Surrogate-model predictions

When TiN(001) on Ga2O3(010) (β-gallia structure) is calculated with ML-predicted r2SCAN+rVV10 (remark: this method failed a lab check: a work of adhesion's change between two substrates), the W<sub>sep</sub> is 2 J m⁻². When Sc<sub>2</sub>Si<sub>2</sub>O<sub>7</sub>(110) with an In(001) overlayer is calculated with ML-predicted r2SCAN+rVV10 (remark: this method failed a lab check: work of separation), the W<sub>sep</sub> is 0.4 J m⁻². We ran ML-predicted r2SCAN+rVV10 on PtTe(0001) with a W<sub>2</sub>C(010) overlayer and found that its W<sub>sep</sub> is 2.2 J m⁻². When P6322 Ni3N(0001) on Fm-3m Ir(110) is calculated with ML-predicted r2SCAN+rVV10, the W<sub>sep</sub> is 5 J m⁻². When KDyS<sub>2</sub>(0001) with a BeS(111)B overlayer is calculated with ML-predicted r2SCAN+rVV10, the W<sub>sep</sub> is 0.4 J m⁻². We ran ML-predicted r2SCAN+rVV10 on P-3m1 Co2AlSi2(01-11) on Pbcm PbO(100) (remark: this method failed a lab check: work of separation) and found that its W<sub>sep</sub> is 0.4 J m⁻². When BiI<sub>3</sub>(0001) with a NdCd(100) overlayer is calculated with ML-predicted r2SCAN+rVV10 (remark: this method failed a lab check: work of separation), the W<sub>sep</sub> is 1.4 J m⁻². We ran ML-predicted r2SCAN+rVV10 on BPO<sub>4</sub>(100) with a NbC(100) overlayer (remark: this method failed a lab check: work of separation) and found that its W<sub>sep</sub> is 0.4 J m⁻². When TlBiS<sub>2</sub>(0001) with a CuAl<sub>2</sub>(110) overlayer is calculated with ML-predicted r2SCAN+rVV10 (remark: this method failed a lab check: work of separation), the W<sub>sep</sub> is 0.5 J m⁻². We ran ML-predicted r2SCAN+rVV10 on ZrMo<sub>2</sub>O<sub>8</sub>(20-1) with a BaMg<sub>2</sub>P<sub>2</sub>(0001) overlayer and found that its W<sub>sep</sub> is 1.2 J m⁻². When ScSi(010) with a Ti<sub>5</sub>Si<sub>3</sub>(0001) overlayer is calculated with ML-predicted r2SCAN+rVV10, the W<sub>sep</sub> is 2.5 J m⁻². When Pm-3m AuZn(111) on F-43m BeTe(110) is calculated with ML-predicted r2SCAN+rVV10 (remark: this method failed a lab check: work of separation), the W<sub>sep</sub> is 0.8 J m⁻². When Pm-3n Nb3Pt(110) on Pnma CaTiO3(100) is calculated with ML-predicted r2SCAN+rVV10 (remark: this method failed a lab check: work of separation), the W<sub>sep</sub> is 2.7 J m⁻². When NaH(100) with a Pb(111) overlayer is calculated with ML-predicted r2SCAN+rVV10 (remark: this method failed a lab check: work of separation), the W<sub>sep</sub> is 0.4 J m⁻². When TmTl(100) with a ZrAl<sub>3</sub>(101) overlayer is calculated with ML-predicted r2SCAN+rVV10, the W<sub>sep</sub> is 2.6 J m⁻². When HoRh(110) with a NbSi<sub>2</sub>(10-10) overlayer is calculated with ML-predicted r2SCAN+rVV10, the W<sub>sep</sub> is 3.5 J m⁻². We ran ML-predicted r2SCAN+rVV10 on P21/c Co2Al9(001) on Pm-3m TmTl(110) and found that its W<sub>sep</sub> is 2.3 J m⁻². We ran ML-predicted r2SCAN+rVV10 on AlTi<sub>4</sub>N<sub>3</sub>(0001) with a PtAl(111) overlayer and found that its W<sub>sep</sub> is 4.6 J m⁻². When HfS<sub>2</sub>(0001) with a SrS(100) overlayer is calculated with ML-predicted r2SCAN+rVV10, the W<sub>sep</sub> is 0.3 J m⁻². We ran ML-predicted r2SCAN+rVV10 on Ir(001) deposited on Mn5Si3-structured Ti<sub>5</sub>Si<sub>3</sub>(10−10) (remark: this method has passed no lab check, and failed one on pairs that react) and found that its W<sub>sep</sub> is 5.7 J m⁻². We ran ML-predicted r2SCAN+rVV10 on Pm-3n Mo3Si(110) on Pnma LaYO3(001) (remark: this method failed a lab check: work of separation) and found that its W<sub>sep</sub> is 2.2 J m⁻². We ran ML-predicted r2SCAN+rVV10 on SrMnO<sub>3</sub>(110) with a BiAlO<sub>3</sub>(11-20) overlayer and found that its W<sub>sep</sub> is 3.1 J m⁻². When YAlO<sub>3</sub>(110) with a V(110) overlayer is calculated with ML-predicted r2SCAN+rVV10 (remark: this method failed a lab check: work of separation), the W<sub>sep</sub> is 2.1 J m⁻². When CaAgP(10-10) with a Fe(110) overlayer is calculated with ML-predicted r2SCAN+rVV10 (remark: this method failed a lab check: work of separation), the W<sub>sep</sub> is 2.8 J m⁻².